ML estimates for materials that may not exist.

Calculations on RuTl$_2$NaF$_6$ (C2/m) with ML-DFT-HSE06 yield a predicted energy gap of 2.52 eV.